Surrogate-model predictions

{"formula": "α-Al2O3", "case": "As_Al-Zn_Al pair", "xc": "ML-predicted HSE06", "remark": "shallow levels aren't counted", "energy of the -1/-3 transition above the valence band top [eV]": 6.37}
{"formula": "diamond", "case": "Au on the C sublattice adjacent to a single B atom replacing C", "xc": "ML-HSE06", "remark": "shallow levels aren't counted", "0/-1 level relative to the VBM [eV]": 2.17}
{"formula": "m-ZrO2", "case": "Ge occupying one Zr site immediately neighbouring Ba on the Zr sublattice", "xc": "ML-predicted HSE06", "remark": "shallow levels aren't counted", "-2/-4 charge-state transition energy above the VBM [eV]": 4.3}
{"formula": "4H-SiC", "sg": "P63mc", "case": "Mg on Si's site next to interstitial vanadium (V, which isn't a vacancy)", "xc": "estimated HSE06", "remark": "shallow levels aren't counted", "transition level above valence band (0/-1) [eV]": 2.42}